* Tm2Ru3Ge5(101) surface (Ibam, no. 72): ML-r2SCAN meta-GGA electron work function 4.26 eV
* Sc2Si2Ir3S7O6 (R-3m, no. 166): ML-r2SCAN+rVV10 bulk modulus 104 GPa
* interface of In0.3125Ga0.6875As0.125Sb0.875 with InAsSb (Sb content 31.25%) on a (001) InAs substrate: ML-HSE06 with spin–orbit coupling (remark: this method failed a lab check) band offset VBM(In0.3125Ga0.6875As0.125Sb0.875) − VBM(InAs0.6875Sb0.3125) 0.27 eV
* cubic MgAu(110) on a cubic Rb2Se(110) substrate, coincidence cell 3: ML-r2SCAN+rVV10 with HSE06 band edges (remark: this method failed a lab check) n-type barrier height 0.51 eV